Learned estimates of DFT results for materials that may not exist

Task: estimate the ML-HSE06 with spin–orbit coupling result for AlP0.3125Sb0.6875/In0.5Al0.5As on InP(001) (remark: this method failed a lab check).
Answer: valence-band offset (AlP₀.₃₁₂₅Sb₀.₆₈₇₅ minus In₀.₅Al₀.₅As) 0.41 eV

Q: What does ML-r2SCAN+rVV10 give for Ac₂SnCl₂ (space group #164)?
A: The predicted energy band gap is 0.62 eV.

Task: estimate the ML-r2SCAN+rVV10 result for AlNbO₄(110) (C2/m) covered by InTaO₄(111̄) (P2/c) (remark: this method failed a lab check).
Answer: interfacial work of separation 1.59 J m⁻²

Q: What does ML-r2SCAN+rVV10 give for a neutral Pt vacancy in NiPt2SnBi2 (space group P-3m1) (Pt-rich)?
A: The energy of formation is 0.66 eV.

Task: estimate the ML-r2SCAN with HSE06 band edges result for O on Cs's site in Cs3OF (space group P21/m) (in the growth that favours it most) (remark: further charges may be stable).
Answer: defect formation enthalpy with the Fermi energy at midgap 1.48 eV

Task: estimate the ML-r2SCAN result for Te₀.₃₉Se₀.₂₉Ga₀.₁₈Ta₀.₁₄ glass (remark: a learned potential made the glass).
Answer: total dielectric constant (electronic + ionic) 17.9

Q: What does ML-r2SCAN give for a (201)-oriented DyMgB₄ surface (space group #65)?
A: The work function Φ is 3.67 eV.

Q: What does ML-r2SCAN give for a (112̄0)-oriented Hf₂TiO₃ surface (space group #189)?
A: The meta-GGA (r2SCAN) adsorption energy for *O is -3.02 eV.

Q: What does ML-r2SCAN give for Ti in dilute solid solution in Cr (space group #213)?
A: The impurity solution energy relative to its pure element is 0.30 eV.

Q: What does ML-r2SCAN+rVV10 give for Co₂FeGa(110) (Fm3̄m) covered by HfH₂(101) (I4/mmm) (remark: this method failed a lab check)?
A: The interfacial work of separation is 3.08 J m⁻².

Task: estimate the ML-r2SCAN result for a (100)-oriented Li₃Ca₂Y₄Ni₂Sn₁₇ surface (space group #111).
Answer: work function Φ 3.92 eV

Task: estimate the ML-r2SCAN result for amorphous SiO2/HfO2 with an oxide layer of 75% Be and 25% Ge (remark: a learned potential made the glass; this method failed a lab check; the HfO2 is largely crystalline).
Answer: threshold voltage shift 0.133 V

Q: What does ML-r2SCAN give for a dilute S solute in Mo (space group Im-3m)?
A: The impurity solution energy relative to its pure element is 1.24 eV.

Task: estimate the ML-r2SCAN result for PdPtBe₄ (space group #31).
Answer: predicted energy band gap 0.00 eV

Q: What does ML-r2SCAN give for Sr2CaP2 (space group Pnma) (at 300 K)?
A: The lattice contribution to thermal conductivity in the isotopically pure limit is 1.42 W m-1 K-1.

Q: What does ML-r2SCAN+rVV10 give for Ca₂P₂Sb (space group #12)?
A: The formation enthalpy is -0.98 eV atom⁻¹.